Estimates, from a fitted model

For each compound: ML-estimated band gap [eV]; ML-estimated tensile modulus [GPa]; ML-estimated average volume per atom [Å³/atom]
Yb2Te3, 0.9, 53, 31.7
Li2NiSn3Te8, 0.29, 34.2, 28.9
CaI2O8, 3.5, 72, 14.10
P2Pd0.75Zn2.25S8, 2.2, 40.5, 22.3
Gd1.99Eu0.01O2Se, 3.6, 146, 17.93
YS4Bi2Br, 1.4, 56, 24.8
CdTeAl4Sb4, 1.7, 66, 29.6
Sr4LiGa5Se12, 2.7, 50, 26.0
GeSbO, 1.3, 48.9, 22.1
K1.7Na0.3TaLiS4, 3.0, 22.4, 25.8
GeAsPt, 0.71, 190, 17.60
Mg0.95Hg0.05O, 5.5, 260, 9.66
ZnSm2Se4, 1.9, 65, 26.4
In0.9Ga0.1As0.06P0.94, 1.4, 86, 25.0
CsF0.01I0.99O3, 4.2, 31.8, 20.3
KSb0.97Cr0.03Te2, 0.52, 28.4, 35.5